Estimates for ideal, clean interfaces

| Formula | Functional | Work of separation [J/m²] |
|---|---|---|
| TaSb₂(001)/Ti₃AlN(110) stack | ML-r2SCAN+rVV10 | 3.65 |